Estimated by a model fitted to DFT

Q: What does estimated hybrid DFT (HSE06) give for the Li–N complex (Li(i)–N(i)) in monoclinic hafnium(IV) oxide (P21/c, monoclinic)?
A: The binding energy (positive if they attract) (between neutral defects) is 3.49 eV.